Approximate values: calculated results with some random noise added.

For a rhombohedral B(11-20)/cubic ZnSe(110) stack, the conduction band discontinuity ΔE_c (positive if higher in B) at the approximate r²SCAN+rVV10 with HSE06 band edges level of theory is about 0.48 eV.
The short answer is that the approximate r²SCAN+rVV10 with HSE06 band edges conduction band discontinuity ΔE_c (positive if higher in Si3Ge) for a tetragonal Si3Ge(112) [diamond structure (110)]/rhombohedral KLaO2(10-14) stack is -2.1 eV.
What does approximate r²SCAN+rVV10 with HSE06 band edges give for the conduction band discontinuity ΔE_c (positive if higher in Sr2Ta2O7) of Cmcm Sr2Ta2O7(010) on R-3m NaTlO2(10-14)? about 1.84 eV.
Approximate r²SCAN+rVV10 with HSE06 band edges predicts the conduction band discontinuity ΔE_c (positive if higher in SrAl4O7) for C2/c SrAl4O7(001) on Fm-3m PbPo(110) to be 1.3 eV.
Modelling a cubic KCl(100)/SiO2(001) (I-42d) stack with approximate r²SCAN+rVV10 with HSE06 band edges, one finds that the conduction band discontinuity ΔE_c (positive if higher in KCl) is about 2.00 eV.
[approximate r²SCAN+rVV10 with HSE06 band edges] The conduction band discontinuity ΔE_c (positive if higher in CaGeN2) for a chalcopyrite CaGeN2(110)/rhombohedral KYS2(0001) stack is about 0.91 eV.
In the case of a cubic CdTe(110)/tetragonal MnF2(100) stack, the conduction band discontinuity ΔE_c (positive if higher in CdTe) from approximate r²SCAN+rVV10 with HSE06 band edges is about -2.08 eV.
Within the approximate r²SCAN+rVV10 with HSE06 band edges approximation, the conduction band discontinuity ΔE_c (positive if higher in MnSe) for a cubic MnSe(100)/cubic Ge(100) stack takes the value about 0.64 eV.
What does approximate r²SCAN+rVV10 with HSE06 band edges give for the conduction band discontinuity ΔE_c (positive if higher in PtO2) of an orthorhombic PtO2(010)/orthorhombic YBO3(100) stack? about -4.35 eV.
For Fd-3m Ge(100) on I-42m Cu2CdGeSe4(001), approximate r²SCAN+rVV10 with HSE06 band edges gives the conduction band discontinuity ΔE_c (positive if higher in Ge) as about 0.35 eV.
Checked the approximate r²SCAN+rVV10 with HSE06 band edges conduction band discontinuity ΔE_c (positive if higher in HfO2) for a cubic HfO2(111)/tetragonal RbN3(100) stack and got about 0.5 eV.
For a rhombohedral KDyS2(0001)/monoclinic Ba3As14(010) stack (remark: 4f levels left out), the conduction band discontinuity ΔE_c (positive if higher in KDyS2) expected from approximate r²SCAN+rVV10 with HSE06 band edges is about 2.8 eV.
Approximate r²SCAN+rVV10 with HSE06 band edges conduction band discontinuity ΔE_c (positive if higher in ZrS3) for a monoclinic ZrS3(001)/trigonal ZrS2(0001) stack: about -0.4 eV.
For a system consisting of a cubic GeTe(100)/cubic PbSe(100) stack, the approximate r²SCAN+rVV10 with HSE06 band edges conduction band discontinuity ΔE_c (positive if higher in GeTe) is about 0.56 eV.
